## La12CoCu8P16Ru7 (Cmcm)
ML-r²SCAN results
formation energy from the elements: -1.11 eV per atom